# Estimates from a network trained on simulations for materials that may not exist (not first-principles results)

We ran ML-r2SCAN on Fe3Zn (Fm-3m) and found that its plasma frequency is 6.76 eV.

We ran ML-r2SCAN on orthorhombic RhPd5Al6 (Cmmm, orthorhombic) and found that its plasma frequency is 6.76 eV.

When tetragonal NiBIr5 (P42/mmc, tetragonal) is calculated with ML-r2SCAN, the plasma frequency is 4.94 eV.

When Mg3ZrSiSb13Pd18 (P-6m2) is calculated with ML-r2SCAN, the plasma frequency is 3.52 eV.

We ran ML-r2SCAN on orthorhombic MgZrAlB6 (Pbam, orthorhombic) and found that its plasma frequency is 4.04 eV.

When LaNi5Sn2 (Immm) is calculated with ML-r2SCAN, the plasma frequency is 3.30 eV.

We ran ML-r2SCAN on BaRuIrB2 (I-4m2) and found that its plasma frequency is 3.47 eV.

When monoclinic La3Mg7Ga2Au2 (C2/c, monoclinic) is calculated with ML-r2SCAN, the plasma frequency is 2.47 eV.

We ran ML-r2SCAN on Sr4La4Zn3Ga3 (Amm2) and found that its plasma frequency is 1.70 eV.

When monoclinic Hf3Sc4Te2NO2 (P2/m, monoclinic) is calculated with ML-r2SCAN, the plasma frequency is 2.66 eV.

When HfNb2C2 (R-3m) is calculated with an ML model of the bands' velocities (r2SCAN, with PBEsol's spin-orbit correction), the plasma energy in r2SCAN is 3.43 eV.

When orthorhombic Pd2CuSn2 (Cmc21, orthorhombic) is calculated with ML-r2SCAN, the plasma frequency is 4.84 eV.